a film of Zn3Mo2O9(001) on NdSF(001) was studied in ML-r2SCAN+rVV10 (remark: this method failed a lab check), where its interface separation energy equals 0.89 J/m^2.
Within ML-DFT (r2SCAN), an amorphous SiO2/HfO2 gate stack with 75% Ta–25% B oxide dipole layer (remark: a learned potential made the glass; this method failed a lab check; the HfO2 is largely crystalline) is found to have a shift in threshold voltage of -0.211 V.
HoPt2Ga2 in P4/nmm was studied in ML-DFT (r2SCAN), where its ωp equals 4.70 eV.
A tin dopant on a niobium site in BaNb2O6 (barium metaniobate) in P21/c (optimal growth conditions for forming the defect) was studied in ML-r2SCAN with HSE06 band edges (remark: further charges may be stable), where its formation energy (EF = Eg/2) equals 0.30 eV.
a ScFe2Rh3(20-21) slab in P-3m1 was studied in ML-DFT (r2SCAN), where its workfunction equals 3.99 eV.
Si5Pb3S6O7 in Cmcm was studied in ML-DFT (r2SCAN), where its incompressibility equals 30.6 GPa.
Within ML-DFT (r2SCAN), a Ca8Zr4Ti3GeO24(100) slab in I4mm is found to have a valence band maximum below the vacuum level of 5.62 eV.
Ba3ScBi3 in Cmce was studied in ML-r2SCAN+rVV10, where its G-modulus equals 12.7 GPa.
Au3Cr on amorphous HfSiO4 was studied in ML-DFT (r2SCAN) (remark: a learned potential made the glass; this method failed a lab check), where its gate electrode EWF equals 4.70 eV.
Within ML-r2SCAN+rVV10 with HSE06 band edges, a Pb(111)/YF3(010) stack is found to have a Schottky barrier to the conduction band of 3.42 eV.
the 1L-GaSe/Cr(100) interface was studied in ML-r2SCAN+rVV10, where its rigid work of separation equals 4.18 J/m^2.
Within ML-r2SCAN+U+rVV10, Cs3VCl7 in Cm is found to have a mh of 6.2 mₑ.
BiAsO4 (bismuth arsenate) in I41/amd was studied in ML-DFT (r2SCAN), where its static εr equals 32.5.
Within ML-r2SCAN+U, Be4VO5 in P3m1 is found to have a predicted Eg of 2.40 eV.
Within ML-hybrid DFT (HSE06), Sc4Si10Bi6O35 in P-1 is found to have an optical dielectric constant of 3.54.
Within ML-DFT (r2SCAN), Au4DyAl8 in I4/mmm is found to have a ΔEf of -0.46 eV per atom.
Within ML-DFT (r2SCAN), ThCuAs2 in P4/nmm is found to have a ΔEf of -0.97 eV per atom.
a Cl2N3Al(0001) slab in R-3m was studied in an ML model of the study of adsorption in HSE06 (starting from r2SCAN's structures), where its Ead of O using HSE06 equals 3.29 eV.
BL NbFeTe2 was studied in ML-r2SCAN+rVV10 (remark: this method failed a lab check), where its separation work equals 0.356 J/m^2.
Cu-doped Ti at 500 K was studied in ML-DFT (r2SCAN), where its GB segregation free energy equals -0.40 eV.
MgV3O8 in Cm was studied in ML-hybrid DFT (HSE06), where its optical dielectric constant equals 5.19.
melt-quenched amorphous (Al2O3)0.318(Nb2O5)0.233(HfO2)0.45 was studied in ML-r2SCAN+rVV10 (remark: a learned potential made the glass), where its energy of formation from the elements equals -3.24 eV per atom.
Within ML-r2SCAN+rVV10, a H29C31N2O8(001) slab in Pbam is found to have a valence band maximum below the vacuum level of 4.96 eV.
As7In3Sn2 in P-3m1 was studied in ML-DFT (r2SCAN), where its incompressibility equals 45.3 GPa.
Within ML-DFT (r2SCAN), La10Ni2Pd3Pt5 in P-6m2 is found to have a predicted Eg of 0.00 eV.
Within ML-DFT (r2SCAN), Y4IrRh3 in P4/mmm is found to have a predicted Eg of 0.00 eV.
CdCa2WO6 in P1 was studied in ML-DFT (r2SCAN), where its optical dielectric constant equals 4.27.
Sc18Al14Zn3Ni3 in Imma was studied in ML-DFT (r2SCAN), where its G-modulus equals 57 GPa.
Within ML-HSE06 + SOC, the junction between GaSb and Al0.3125In0.6875P, (001) orientation, at the in-plane lattice constant of GaAs (remark: this method failed a lab check) is found to have a conduction-band edge of In0.6875Al0.3125P above that of GaSb of 0.10 eV.
the 1L-PtS2/Mo(111) interface was studied in ML-r2SCAN+rVV10 with HSE06 band edges (remark: this method failed a lab check), where its Schottky barrier to the conduction band equals 1.74 eV.
melt-quenched amorphous Ge10As6Te53Se31 was studied in ML-r2SCAN+rVV10 (remark: a learned potential made the glass), where its energy of formation from the elements equals 0.04 eV per atom.
Within ML-r2SCAN+U, CaFe(PO4)2 in C2/m is found to have an ωp of 1.11 eV.